Surrogate-model predictions

bulk 2H-WSe₂, Taᵢ diffusion, q = +1 by ML-estimated DFT-r2SCAN → migration barrier 1.72 eV
hexagonal La₂O₃ (P3̄m1), P–vacancy defect pair (P(O)–V(La)) by estimated DFT-HSE06 (remark: shallow levels aren't counted) → transition level (6+/4+) below E_c 4.41 eV
zinc blende CdTe, Ti–Fe defect pair (Ti(Cd)–Feᵢ) by ML-predicted DFT-HSE06 → binding energy E_b ((Ti(Cd)–Feᵢ)²⁺ formed from Ti(Cd)⁺ + Feᵢ⁺, energy cost of separating the pair) 0.12 eV
HfO2 (Pca21), Mg on Hf's site next to Se on O's site by estimated DFT-HSE06 → binding energy E_b (Fermi energy at the conduction band edge, energy cost of separating the pair) 0.18 eV